Re(0001)/HfSiO<sub>4</sub>(101)
functional: ML-r²SCAN+rVV10
remark: this method failed a lab check
equilibrium contact angle: 126 °